# Learned estimates of DFT results for materials that may not exist (not calculations)

| compound | symmetry | theory | bulk modulus B [GPa] |
|---|---|---|---|
| Ba2Cu2S3 | C2/m | ML-r2SCAN+rVV10 | 48.6 |